Task: estimate the ML-r²SCAN+rVV10 result for mercury(II) iodide nitrate (space group No. 62) (remark: without LO-TO splitting).
Answer: ω_max(Γ) 1470 cm^-1

Q: What does ML-r²SCAN+rVV10 give for Sc4Si5Sb2Te3S6 (space group No. 11) (remark: without LO-TO splitting)?
A: The ω_max(Γ) is 512 cm^-1.

Q: What does ML-r2SCAN give for Ca3IrIn (space group No. 115) (remark: without LO-TO splitting)?
A: The ω_max(Γ) is 217 cm^-1.

Task: estimate the ML-r2SCAN result for LaCr (space group No. 63) (remark: without LO-TO splitting).
Answer: ω_max(Γ) 189 cm^-1